Estimates, from a fitted model

# ML-estimated band gap [electron volts]; ML-estimated shear modulus [gigapascals]; ML-estimated bulk modulus B [GPa]; ML-estimated melting temperature T_m [kelvin]; ML-estimated enthalpy of formation from the elements [eV/atom]
SrLi4TeO6: 4.39 54 90 1523 -2.24
LaSeI: 2.93 16.8 35 1495 -2.06
RbH2(BrO3)3: 5.15 11.1 18 465 -0.45
CaO6: 2.07 12.9 25 586 -0.84
CsBiSe6: 1.21 9.4 16 757 -0.42
magnesium germanium diarsenide (MgGeAs2): 1.49 27.4 63 1056 -0.34
Cs3Al3Ge7S20: 3.34 14.3 24 1089 -0.92
AlAs0.9Sb0.1: 1.93 41.0 73 1736 -0.55
Bi2Mo2.7W0.3O12 [P2_1/c]: 2.85 29.4 55 1061 -1.78
NiSbS3: 1.01 25.9 41 967 -0.37
ZnSi4N6: 4.98 121 210 2025 -1.15
PbMo0.89W0.11O4: 3.50 23.2 62 1275 -1.81
RbZnTe3Bi: 0.81 11.6 18 932 -0.57
Sr8Al10B12O41: 5.94 34.8 80 1662 -3.18
Cu1.8Ag0.2MgSnS4: 1.65 24.1 65 1224 -0.73
Ca3In3.3Al0.7O9: 4.03 58 140 1941 -2.59
GeSb3.96Sc0.04Te7 [P-3m1]: 0.38 18.9 36 805 -0.16
Rb0.24K3.76Ru2OCl10: 1.26 7.8 17 654 -1.51
KSm3As2S10: 2.25 20.8 39 1169 -1.37
Fe3SiHO6: 2.37 46.3 120 1408 -1.94
Sc0.02Cu0.98O: 1.45 36.9 130 1443 -0.84
Al2SnFeO6: 2.61 92 200 1816 -2.59
RhScO3: 1.99 88 210 1946 -2.42
Te0.4S0.6: 1.69 11.4 16 554 -0.01